Neither calculated nor measured, every value below is a machine-learned model's estimate of what the named method would find. Some random noise has been added.

If you need the interfacial work of separation for the Pb(001)-on-LaB6(111) (calcium hexaboride structure) interface carrying F at a dose of 1.0e15 cm^-2 (remark: this method has passed no lab check, and failed one on pairs that react), surrogate r2SCAN+rVV10 gives about 0.73 J/m2.
The value we adopt for the surrogate r2SCAN relaxed film-substrate work of separation of the interface between Ag(111) and HfSi(111) (FeB structure) containing an amount of C equivalent to 0.77 ML (remark: not checked against measurements) is 1.0 J/m².
For ZrSiO4 with the As_Zr substitutional defect sitting right next to a vacancy left by a missing Zr atom, surrogate HSE06 gives the pair stabilization energy (energy saved by combining two neutral defects into a neutral complex) as about 4.44 eV.
The surrogate HSE06 pairwise binding energy for Mg on the Ca sublattice immediately neighbouring Cr substituting for Ca in CaF2 (Fm-3m) (remark: all defects neutral) is 1.3 eV.
The surrogate r2SCAN prediction for the relaxed adhesion energy (work per area to split the interface, minimized over which surface keeps the impurity) of the Al3Sc(111)/anti-CdI2-type Ta2C(01-11) interface after the addition of O at 9.8 atoms per nm² (remark: not checked against measurements) is 1.6 J/m².
The interfacial dopant segregation energy obtained with surrogate r2SCAN for substitutional Al on the Si site at the amorphous Ta0.6Si0.4O2.3/Si(001) interface (remark: an idealized interface; a learned potential made the glass) is about -1.48 eV.
Surrogate r2SCAN+rVV10 relaxed interfacial work of separation for Ag(111) deposited over an amount of B equivalent to 1/4 ML on baddeleyite-type ZrO2(-111) (remark: this method failed a lab check: a work of adhesion's change between two substrates): about 0.9 J/m².
